Learned estimates of DFT results.

Calculations on GaCoB5O10 in P21/c with ML-r2SCAN+U yield a rigidity modulus of 88 GPa.